Values estimated by a neural network for materials that may not exist:

* monoclinic BaCa2Sr4 [C2/m, #12]: ML-r²SCAN, quasi-harmonic to first order average linear CTE at 300 K (r2SCAN) 20.2 ppm/°C
* trigonal C2CeLaSn [P-31m, #162]: ML-r²SCAN, quasi-harmonic to first order average linear CTE at 300 K (r2SCAN) 9.4 ppm/°C
* rhombohedral As12Ge31 [R32, #155]: ML-DFT (r2SCAN) average linear thermal expansion coefficient at 300 K 6.6 ppm/°C
* CaMgAl4O8 [P-1]: ML-r²SCAN, quasi-harmonic to first order average linear CTE at 300 K (r2SCAN) 6.3 ppm/°C
* BaAg6Sn6 [Immm]: ML-DFT (r2SCAN) average linear thermal expansion coefficient at 300 K 21.9 ppm/°C
* orthorhombic LaN4Th3 [Cmmm, #65]: ML-r²SCAN, quasi-harmonic to first order average linear CTE at 300 K (r2SCAN) 7.5 ppm/°C
* L21 AlCu2Sc: ML-r²SCAN, quasi-harmonic to first order average linear CTE at 300 K (r2SCAN) 14.5 ppm/°C
* TaTi3Se5 [P-6m2]: ML-DFT (r2SCAN) average linear thermal expansion coefficient at 300 K 10.5 ppm/°C
* monoclinic GaMgN3Si [Cc, #9]: ML-r²SCAN, quasi-harmonic to first order average linear CTE at 300 K (r2SCAN) 3.7 ppm/°C
* MnNi3As3 [P63mc]: ML-r²SCAN, quasi-harmonic to first order average linear CTE at 300 K (r2SCAN) 14.9 ppm/°C
* cubic Ca6Fe7O16 [I-43d, #220]: ML-DFT (r2SCAN) average linear thermal expansion coefficient at 300 K 6.2 ppm/°C
* hexagonal AuC2MnO2Sc2 [P63/mmc, #194]: ML-r²SCAN, quasi-harmonic to first order average linear CTE at 300 K (r2SCAN) 7.7 ppm/°C
* Cu2CdSnS4 [I-4]: ML-DFT (r2SCAN) average linear thermal expansion coefficient at 300 K 9.3 ppm/°C
* rhombohedral B2GdPd [R-3m, #166]: ML-r²SCAN, quasi-harmonic to first order average linear CTE at 300 K (r2SCAN) 8.3 ppm/°C
* hexagonal S6Y3Zr [P-6m2, #187]: ML-DFT (r2SCAN) average linear thermal expansion coefficient at 300 K 10.6 ppm/°C
* orthorhombic GeNiV [Pnma, #62]: ML-DFT (r2SCAN) average linear thermal expansion coefficient at 300 K 10.2 ppm/°C